Estimated by a model fitted to DFT

α-Al2O3, nearest-neighbor pair of a phosphorus atom occupying an oxygen site and magnesium in place of one aluminum atom; ML-HSE06; binding energy (positive if they attract) (Mg_Al(-1) + P_O(+4) → Mg_Al–P_O(+3)): 2.46 eV
monoclinic HfO2, nearest-neighbour pair of interstitial F and Cu at an interstitial site; ML-HSE06; binding energy (attraction positive) for Cu_i(+2) + F_i(-1) → Cu_i–F_i(+1): 0.86 eV